# A fitted model's guesses (not simulated directly)

Pm(0001) on top of Ga2AsP(100) [zincblende (110)]
functional: ML-r2SCAN+rVV10 with HSE06 band edges
remark: this method failed a lab check; 4f levels left out
p-type Schottky barrier height: 0.84 eV